Estimated by a model fitted to DFT

crystal & method & remark & work of separation [J/m²] \\
\hline
Cmcm BaZnOS(001) on P63/mmc Li3P(10-10) & surrogate r2SCAN+rVV10 & - & 0.37 \\
PdHg(111)/PtIn2(110) & surrogate r2SCAN+rVV10 & - & 2.17 \\
YGe3(010)/neodymium metaborate (10-1) & surrogate r2SCAN+rVV10 & this method failed a lab check: work of separation & 1.19 \\
C2/m Ni3Sn4(100) on Fm-3m NdSe(100) & surrogate r2SCAN+rVV10 & - & 1.95 \\